At the ML-DFT-HSE06 level, Sr2Co3ReO10 in #7 shows an estimated bandgap of 2.23 eV. According to ML-PBE0, HgMnTe3O12 in #13 has an estimated bandgap of 3.95 eV. At the ML-DFT-HSE06 level, CaSbMg4 in #216 shows an estimated bandgap of 0.00 eV. At the ML-GW (G0W0 from HSE06) level, Ba2Ge in #62 shows an estimated bandgap of 0.47 eV. At the ML-DFT-HSE06 level, CaAmV2O8 in #119 shows an estimated bandgap of 2.26 eV. At the ML-HSE06+D3 level, Cd2SbCl in #122 shows an estimated bandgap of 1.28 eV. At the ML-DFT-HSE06 level, KNaLiP in #160 shows an estimated bandgap of 1.31 eV. According to ML-DFT-HSE06, LaCoNiAs2 in #129 has an estimated bandgap of 0.00 eV. According to ML-DD-r2SCANH with spin-orbit coupling, Cd8SiAg2Se10S in #2 has an estimated bandgap of 1.76 eV. At the ML-DFT-HSE06 level, Ti2O2(BO3) in Cmcm shows an estimated bandgap of 0.75 eV. At the ML model of an optimally tuned hybrid with spin-orbit coupling level, LuY15O24 in C2 shows an estimated bandgap of 6.45 eV. According to ML-DFT-HSE06, CsTlPoCl4 in #10 has an estimated bandgap of 2.56 eV. At the ML-DD-r2SCANH with spin-orbit coupling level, SiZn12Cd3Te16 in #217 shows an estimated bandgap of 1.71 eV. At the ML-DFT-HSE06 level, Sr3Sc2P4 in Pnnm shows an estimated bandgap of 1.68 eV. At the ML-DFT-HSE06 level, KHgV3O9 in P212121 shows an estimated bandgap of 3.91 eV. At the ML-DFT-HSE06 level, phosphorus trioxide (P2O3) in #113 shows an estimated bandgap of 4.01 eV. According to ML-DFT-HSE06, Y6Sn2BiSe3 in #21 has an estimated bandgap of 0.00 eV. According to ML-DFT-HSE06, Sc6Ge2AsS3 in #160 has an estimated bandgap of 0.00 eV. According to ML-DFT-HSE06, K5AlSn2 in P21/m has an estimated bandgap of 0.51 eV. According to ML-DFT-HSE06, Bi2ZnO4 in #76 has an estimated bandgap of 3.50 eV. At the ML-DFT-HSE06 level, Sr3Lu2Se6 in R-3c shows an estimated bandgap of 2.94 eV. At the ML-DFT-HSE06 level, Ba2CeZrO6 in #12 shows an estimated bandgap of 4.30 eV. According to ML-DFT-HSE06, VGa2Zn in #119 has an estimated bandgap of 0.00 eV. According to ML-DFT-HSE06, AgGa(SeO3)2 in #62 has an estimated bandgap of 4.58 eV. At the ML-DFT-HSE06 level, Pb12H17NO2S4 in #2 shows an estimated bandgap of 1.95 eV. According to ML-DFT-HSE06, SnAl12O19 in #194 has an estimated bandgap of 4.77 eV. According to ML-DFT-HSE06, Na2Li2B3H12Br in #6 has an estimated bandgap of 7.35 eV. At the ML-DFT-HSE06 level, Ba2ZnTeS5 in #36 shows an estimated bandgap of 1.06 eV. According to ML-DFT-HSE06, CsY2CoTe4 in P2/m has an estimated bandgap of 1.16 eV. At the ML-DFT-HSE06 level, Rb2VNiO4 in #70 shows an estimated bandgap of 2.94 eV. According to ML-DFT-HSE06, Sr4Zn3Cu3Sb2O12 in P4/mmm has an estimated bandgap of 0.00 eV. At the ML-HSEsol level, Cd4TeSe3 in #160 shows an estimated bandgap of 0.84 eV.